Machine-learning estimates, not calculations

We ran surrogate r2SCAN+rVV10 on InAs(100) on a CaCl2(110) substrate and found that its W_sep is 0.3 J m⁻².
When Ta3S2(010) on an AlB2-type YSi2(10-11) substrate is calculated with surrogate r2SCAN+rVV10, the W_sep is 0.57 J m⁻².
We ran surrogate r2SCAN+rVV10 on TiSe(10-10) on an YSb(100) substrate and found that its W_sep is 0.46 J m⁻².
When Pm-3m CoGa(110) on P6/mmm TiB2(10-12) is calculated with surrogate r2SCAN+rVV10, the W_sep is 3.43 J m⁻².
When TiAl(101) on a CuTe(001) substrate is calculated with surrogate r2SCAN+rVV10, the W_sep is 1.34 J m⁻².
We ran surrogate r2SCAN+rVV10 on PtAl(111) on an Y2BiO2(101) substrate and found that its W_sep is 1.96 J m⁻².
When Ca(100) on a Nb(100) substrate is calculated with surrogate r2SCAN+rVV10, the W_sep is 1.71 J m⁻².
We ran surrogate r2SCAN+rVV10 on Re(10-10) on a KAs(001) substrate (remark: this method failed a lab check: work of separation) and found that its W_sep is 0.88 J m⁻².
We ran surrogate r2SCAN+rVV10 on In(001) on an InP(100) substrate (remark: this method failed a lab check: work of separation) and found that its W_sep is 1.21 J m⁻².
When Ag(111) on Ti-ended Ti2GaC(0001) (211 MAX structure) is calculated with surrogate r2SCAN+rVV10 (remark: this method has passed no lab check, and failed one on pairs that react), the W_sep is 3.32 J m⁻².
We ran surrogate r2SCAN+rVV10 on TbTe(100) on a cubic CdS(100) substrate (remark: this method failed a lab check: work of separation) and found that its W_sep is 1.13 J m⁻².
We ran surrogate r2SCAN+rVV10 on Pm-3m NiAl(110) on P42/mnm TaO2(110) and found that its W_sep is 1.57 J m⁻².
When Ag2F(10-10) on a Pt2Si3(0001) substrate is calculated with surrogate r2SCAN+rVV10, the W_sep is 2.13 J m⁻².
We ran surrogate r2SCAN+rVV10 on the Ce(001)/MgTiO3(0001) interface (remark: this method failed a lab check: a work of adhesion's change between two substrates) and found that its W_sep is 1.63 J m⁻².
When SiS2(110) on a Ba2HfS4(001) substrate is calculated with surrogate r2SCAN+rVV10, the W_sep is 0.25 J m⁻².
When Fe(110) on an AlGaAs2(100) [zincblende (110)] substrate is calculated with surrogate r2SCAN+rVV10 (remark: this method failed a lab check: work of separation), the W_sep is 2.45 J m⁻².
We ran surrogate r2SCAN+rVV10 on P-3m1 TiSe2(0001) on F-43m ZrCoBi(100) (remark: this method failed a lab check: work of separation) and found that its W_sep is 1.4 J m⁻².
When Ti3InN(100) on a KSmS2(10-14) substrate is calculated with surrogate r2SCAN+rVV10 (remark: this method failed a lab check: work of separation), the W_sep is 1.58 J m⁻².
We ran surrogate r2SCAN+rVV10 on ZrSi2(021) on a Bi2Te2Se(0001) substrate (remark: this method failed a lab check: work of separation) and found that its W_sep is 0.52 J m⁻².
We ran surrogate r2SCAN+rVV10 on the Zr(0001)/Ni2Si(101) interface (remark: this method has passed no lab check, and failed one on pairs that react) and found that its W_sep is 4.35 J m⁻².
When Sc5Ge3(10-10) on a MoB2(10-14) substrate is calculated with surrogate r2SCAN+rVV10, the W_sep is 3.56 J m⁻².
When Mo3Ga(111) on a SrGa2Te4(010) substrate is calculated with surrogate r2SCAN+rVV10 (remark: this method failed a lab check: work of separation), the W_sep is 1.52 J m⁻².
When TaC(100) on a SnO2(100) substrate is calculated with surrogate r2SCAN+rVV10 (remark: this method failed a lab check: work of separation), the W_sep is 1.82 J m⁻².
We ran surrogate r2SCAN+rVV10 on NdCd(111) on a ZrSe3(001) substrate (remark: this method failed a lab check: work of separation) and found that its W_sep is 1.85 J m⁻².
We ran surrogate r2SCAN+rVV10 on BaO(100) on an OsP2(101) substrate and found that its W_sep is 0.82 J m⁻².
When TbMg(110) on a Mg2Sn(110) substrate is calculated with surrogate r2SCAN+rVV10 (remark: this method failed a lab check: work of separation), the W_sep is 1.51 J m⁻².
When Co2MnSi(111) on a Ca(111) substrate is calculated with surrogate r2SCAN+rVV10, the W_sep is 3.08 J m⁻².
When BaAg2(121) on a Ni2Si(001) substrate is calculated with surrogate r2SCAN+rVV10, the W_sep is 2.12 J m⁻².
When Pm-3m LuPd(110) on I41/amd MoB(001) is calculated with surrogate r2SCAN+rVV10, the W_sep is 3.24 J m⁻².
When Cr(100) on a RbYS2(10-14) substrate is calculated with surrogate r2SCAN+rVV10 (remark: this method failed a lab check: work of separation), the W_sep is 0.8 J m⁻².
We ran surrogate r2SCAN+rVV10 on CdSnP2(101) on a MnO(100) substrate and found that its W_sep is 0.82 J m⁻².
We ran surrogate r2SCAN+rVV10 on Pm-3m RuAl(111) on P-421c Pd4S(110) and found that its W_sep is 4.57 J m⁻².